Approximate values from a learned model

We ran ML-HSE06+SOC on the interface of GaAs with In0.5Ga0.5P0.75Sb0.25 on Al0.0625Ga0.9375Sb(001) (remark: this method failed a lab check) and found that its valence band offset of GaAs with respect to In0.5Ga0.5P0.75Sb0.25 is 0.1 eV. We ran ML-r2SCAN+U and HSE06 on the sodium niobium oxide NaNbO2 [C2/m, #12] and found that its clamped-ion dielectric permittivity ε(∞) is 6.5. We ran ML-r2SCAN+rVV10 on the rubidium cerium bromide Rb2CeBr8 [C2/m, #12] and found that its estimated VBM–CBM gap is 1.2 eV. When Bi3 Ge3 La1 S9 Se3 [R3c, #161] is calculated with ML-HSE06 with spin-orbit coupling where it matters, averaged at 300 K, over all directions, the HSE06 mean hole effective mass mh* is 1.6 m0. When Li3AtCl2 [Cc] is calculated with ML-r2SCAN+rVV10, the effective mass of holes is 2.2 m0. When YSb on diamond(110) is calculated with ML-DFT (r2SCAN), the specific interface energy γi is 4.3 J/m2. When TaPd2 on ZnS(001) is calculated with ML-r2SCAN with HSE06 band edges (remark: this method failed a lab check), the Schottky barrier height for electrons is 1.2 eV. When C on P's site in GaP [P63mc] is calculated with an ML model of the study of a defect (r2SCAN, against HSE06's band edges) (remark: further charges may be stable), the ΔEf of the defect at midgap under optimal growth conditions for its formation is 1.1 eV. We ran ML-DFT (r2SCAN) on intermetallic ScMgCu [P-62m, #189] and found that its compression modulus is 72 GPa. When amorphous HfO2-Al2O3-ZrO2 (molar ratio 60.9:14.9:24.1) is calculated with ML-r2SCAN+rVV10 (remark: a learned potential made the glass), the tensile modulus is 150 GPa. We ran ML-DFT (r2SCAN) on La2SiO5 [Pnma] and found that its static εr is 18. When amorphous Si67Ni33 oxynitride with 12% N is calculated with ML-r2SCAN+rVV10 (remark: a learned potential made the glass), the ΔEf is -2.4 eV/atom. We ran ML-r2SCAN+rVV10 on amorphous Pb76Te24 oxide (remark: a learned potential made the glass) and found that its ΔEf is -1.2 eV/atom. We ran ML-DFT (r2SCAN) on a (10-1) slab of intermetallic Fe3Ni6Zn [P21/m, #11] and found that its surface energy γ is 2.3 J/m2. When intermetallic CsK2MgGa4 [Pnma, #62] is calculated with ML-DFT (r2SCAN), the estimated VBM–CBM gap is 0.0 eV. When a (10-14) slab of sodium lutetium sulfide (NaLuS2) [R-3m, #166] (from the bulk band edges) is calculated with ML-hybrid DFT (HSE06), the ionization potential is 5.8 eV. We ran ML-DFT (r2SCAN) on Si3Ni on amorphous Al2O3 with 4.5 O/nm² between them (remark: a learned potential made the glass; this method failed a lab check) and found that its EWF is 4.1 eV. When Ca1 O20 P4 Ta4 [P21, #4] is calculated with ML-r2SCAN+U, the effective mass of holes is 5 m0. We ran ML-DFT (r2SCAN) on LaW2As5 [C2/m] and found that its bulk resistivity at room temperature is 101 μΩ-cm. We ran ML-DFT (r2SCAN) on the (111) surface of AgMg2GaS4 [I-42m] (from the bulk band edges) and found that its ionization potential is 6.2 eV. We ran ML-DFT (r2SCAN) on Ca3Zn9CuIr7 [Pm] and found that its ħω_p is 3.0 eV. When a (101) slab of lead tungstate (PbWO4) [I41/a, #88] is calculated with ML-DFT (r2SCAN), the ionization potential is 6.2 eV. When As1 Na3 Se4 [I-43m, #217] is calculated with ML-r2SCAN+rVV10, the me* is 0.5 m0. We ran ML-r2SCAN+rVV10 on amorphous Y2O3-TiO2-Ta2O5 (molar ratio 33.6:50.7:15.7) (remark: a learned potential made the glass) and found that its ΔEf is -3.5 eV/atom. When Ag12 Eu3 O12 S4 Sn1 [Pm-3n, #223] is calculated with ML-DFT (r2SCAN), the ħω_p is 1.1 eV. We ran ML-DFT (r2SCAN) on B1 Li1 O3 Zn1 [Cc, #9] and found that its me* is 0.5 m0. When a (011) slab of gadolinium manganese oxide GdMnO4 [P21/c, #14] is calculated with ML-DFT (r2SCAN), the surface energy γ is 0.7 J/m2. When a (110) slab of intermetallic W2CoZn [Fm-3m, #225] is calculated with ML-DFT (r2SCAN), the surface energy γ is 2.4 J/m2. We ran ML-HSE06+D3 on Ca3Mg7(OH)10Cl10 [P2/m] and found that its ΔEf is -2.1 eV/atom. We ran ML-DFT (r2SCAN) on the calcium yttrium oxide CaY2O4 [Cmcm, #63] (at 300 K) and found that its lattice thermal conductivity κl in the absence of isotopic disorder is 6 W m-1 K-1. We ran ML-r2SCAN+rVV10 on tetragonal CuInSe2(110) covered by trigonal CaCd2P2(0001), lattice match 2 (remark: this method failed a lab check) and found that its ideal work of separation (W_sep) is 0.7 J/m2. When a nickel atom occupying a hafnium lattice site in Hf2 S6 Te1 [C2/m, #12] is calculated with ML-r2SCAN+rVV10 with HSE06 band edges (remark: further charges may be stable), the acceptor ionization energy (0/-1) is 0.5 eV.